CuTa₂O₆ (space group Pmmm), at T = 300 K
functional: ML-r²SCAN
isotopically pure lattice thermal conductivity: 10.3 W/m·K